Rough figures, taken from calculations and perturbed at random.

With approximate DFT-r2SCAN, the energy relative to the main interface site (in place of As, in the second atomic layer of Al0.5Ga0.5As) for S replacing As at the interface between Al₀.₅Ga₀.₅As and the GaAs(001) substrate (1.56×10¹⁴ cm⁻²) is 0.04 eV.
The approximate r2SCAN+rVV10 with HSE06 band edges valence offset (film less substrate) for Pnma Sb₂S₃(100) covered by F4̄3m ScNiBi(110) is 1.30 eV.
The value we adopt for the approximate DFT-HSE06 segregation energy (from the interior of Si0.75Ge0.25) of the O interstitial at the interface between the Si layer and the underlying Si₀.₇₅Ge₀.₂₅(001) (1.66×10¹⁴ cm⁻²) (remark: the alloy is an ordered stand-in; a nearly equal site gives another shift) is about 0.01 eV.
For the electron barrier from the first layer into the second for Al0.875Ga0.125As0.5625P0.4375/In0.0625Al0.3125Ga0.625P on GaAs(110), the approximate HSE06 with spin–orbit coupling value is about 0.24 eV.
Here the binding energy (positive if they attract) (between neutral defects) for the selenium–vacancy pair in c-elemental silicon is given by approximate DFT-HSE06 as about 3.18 eV.
